Surrogate-model predictions

{"formula": "orthorhombic Pt2Ge3(100)/rhombohedral GaGeTe(0001) interface", "xc": "estimated r2SCAN+rVV10", "remark": "this method failed a lab check: work of separation", "interface separation energy [J m-2]": 0.69}